Estimates, from a fitted model

For each compound: ML-estimated thermal conductivity k [W m⁻¹ K⁻¹]; ML-estimated formation enthalpy [eV/at.]; ML-estimated volume per atom [Å^3]; ML-estimated compression modulus [GPa]
CsSn2F5: 0.79 -2.53 20.4 18.9
Cd0.79Ca0.21F2: 1.8 -2.81 13.07 95
CdSiTe3: 0.74 -0.31 30.6 31.5
tetragonal Si(HgSe2)2 (I-4): 0.62 -0.38 25.6 40.6
Sr3NdRu2O9: 1.8 -2.49 13.67 133
KCoH2S2O9: 2.0 -1.56 11.88 36.2
RbFeAg5S4: 0.32 -0.43 21.7 46.1
Er2Yb2Lu2Hf6O21: 2.0 -3.82 12.61 179
Dy2SiO5: 3.3 -3.71 13.15 112
Ca0.89Sn0.11O: 4.3 -3.08 14.23 109
TlHgSe: 0.47 -0.25 27.6 25.4
Ho1.98Be0.02O3: 6.9 -3.91 14.71 152
TlAg9O5: 0.79 -0.22 16.93 66
CaTiS3: 1.0 -1.80 20.1 71
Mn0.13Cd0.87Te: 1.7 -0.50 32.9 39.9
hexagonal YPt4Fe (P6/mmm): 14 -0.69 16.69 199
cubic CuBi1.88Si0.12S4 (Fd-3m): 0.62 -0.37 23.0 46.1
Cu2Fe3Se7: 3.3 -0.35 19.32 60
KSe2: 0.9 -0.73 31.2 15.3
KSrF3: 3.2 -3.69 18.83 43.7
TbSbPt: 3.0 -1.28 23.3 114
La2TeOF2: 3.2 -3.59 20.0 82
K3DyBr6: 0.76 -2.10 35.9 13.6
Tl2P3Cl17: 0.67 -0.87 28.2 11.0
Zr3Sb4Co3: 6.1 -0.70 18.51 123
B0.6Al0.4N: 40 -1.36 8.16 261
SrRb6O4: 1.0 -1.51 24.2 30.9
Bi2Si2O7: 2.3 -2.27 13.88 72
BRhSb: 24 -0.20 15.13 165
AlAgGeTe4: 1.0 -0.29 30.0 30.2
ErTl9Te6: 0.43 -0.46 32.2 28.2
KNb3Br16: 0.61 -1.07 32.1 11.0